# Properties predicted by machine learning for known or invented materials

Within ML-r2SCAN, TaRuRhPt [Pmmm] is found to have an interband ε2 at 0.75 eV of 26.7.
HfPt₉Ga₂ [P4/mmm] was studied in ML-r2SCAN, where its interband ε2 at 0.75 eV equals 26.6.
Within ML-r2SCAN, AgCuPb [P6̄2m] is found to have an interband ε2 at 0.75 eV of 71.
BaAg [R3̄m] was studied in ML-r2SCAN+rVV10, where its interband ε2 at 0.75 eV equals 36.1.
Within ML-r2SCAN, Sr₁₁CaYInGaPt₂ [P4/nmm] is found to have an interband ε2 at 0.75 eV of 36.1.
Mg₆Zr₂TiIr₆Pt₃ [P4/mmm] was studied in ML-r2SCAN, where its interband ε2 at 0.75 eV equals 54.
Within ML-r2SCAN, HfRhIr₂ [P4/mmm] is found to have an interband ε2 at 0.75 eV of 34.4.
Within ML-r2SCAN, GdCo₄Si [P6/mmm] is found to have an interband ε2 at 0.75 eV of 52.
Cu2MoAu [R-3m] was studied in ML-r2SCAN, where its interband ε2 at 0.75 eV equals 46.7.
Within ML-r2SCAN, Hf₆Ti₃In₃C₁₁ [P3₁21] is found to have an interband ε2 at 0.75 eV of 20.6.
VRh₂Ni₈ [C2/m] was studied in ML-r2SCAN, where its interband ε2 at 0.75 eV equals 104.
Sc3ZrCr8 [R3m] was studied in ML-r2SCAN, where its interband ε2 at 0.75 eV equals 42.7.
Within ML-r2SCAN, MgIr₄ZnFe₂ [P4/mmm] is found to have an interband ε2 at 0.75 eV of 22.9.
Within ML-r2SCAN, NbPd₉Bi₂ [P4/mmm] is found to have an interband ε2 at 0.75 eV of 46.3.
Within ML-r2SCAN, BaCeMgAg₇ [P2₁/m] is found to have an interband ε2 at 0.75 eV of 56.
Ba2Ge5Rh5 [P212121] was studied in ML-r2SCAN, where its interband ε2 at 0.75 eV equals 31.1.
AgSrAu10 [Pmmm] was studied in ML-r2SCAN, where its interband ε2 at 0.75 eV equals 32.5.
SrFeGa₆ [P4/mmm] was studied in ML-r2SCAN, where its interband ε2 at 0.75 eV equals 49.8.
CaPt₅Ge₂ [Immm] was studied in ML-r2SCAN, where its interband ε2 at 0.75 eV equals 39.8.
Ca₄C₂P₃ [C2/m] was studied in ML-r2SCAN, where its interband ε2 at 0.75 eV equals 3.04.
Within ML-r2SCAN, Sc2InN [Cmcm] is found to have an interband ε2 at 0.75 eV of 18.2.
Within ML-r2SCAN, Sc₅Ru₁₂Pt₃W₁₀ [C2] is found to have an interband ε2 at 0.75 eV of 58.
Au₃In₂Bi [Cmcm] was studied in ML-r2SCAN, where its interband ε2 at 0.75 eV equals 80.
Y₂IrIn [P4/mmm] was studied in ML-r2SCAN, where its interband ε2 at 0.75 eV equals 30.5.